Neural-network predictions.

ML-r²SCAN gives Rh5CuZn6 (Immm) a formation energy of -0.41 eV/atom.

ML-r2SCAN+rVV10 gives C<sub>3</sub>H<sub>5</sub>F<sub>5</sub>N<sub>2</sub>O<sub>2</sub>V<sub>2</sub> (C2/m, monoclinic) a formation energy of -1.51 eV/atom.